Surrogate-model predictions

According to surrogate HSE06, interstitial H in the first coordination shell of the Cr interstitial in bixbyite In2O3 (remark: shallow levels aren't counted) has a +3/+2 thermodynamic level below the CBM of 0.77 eV.

According to ML-estimated HSE06, interstitial Cu as a nearest neighbour of the Ta-on-Zr substitution in HfZrO4 (space group Pc) (an ordered alloy) (remark: shallow levels aren't counted) has a distance of the 0/-1 level below the conduction band of 0.79 eV.

At the estimated HSE06 level, W on Hf's site next to interstitial Cu in monoclinic HfO2 (remark: shallow levels aren't counted) shows a ε(-1/-2) measured down from the conduction band edge of 0.67 eV.

According to ML-HSE06, Ti at a site normally held by Si paired with one Cu atom in an interstitial position at nearest-neighbour distance in 4H-SiC (remark: shallow levels aren't counted) has a E_C − ε(+1/0) of 0.74 eV.

At the ML-HSE06 level, C substituting for O and one Mg atom in place of a host Ti atom on neighbouring sites in anatase TiO2 (space group I41/amd) (remark: shallow levels aren't counted) shows a +4/+2 transition level relative to the CBM (downward) of 0.9 eV.

According to ML-estimated HSE06, interstitial Cu next to interstitial Na in diamond cubic Si (space group Fd-3m) (remark: shallow levels aren't counted) has a transition level below conduction band (+1/0) of 0.19 eV.

According to ML-predicted HSE06, the Br_O-Mg_Al pair in theta-Al2O3 (space group C2/m) (remark: shallow levels aren't counted) has a transition level below conduction band (+1/0) of 5.63 eV.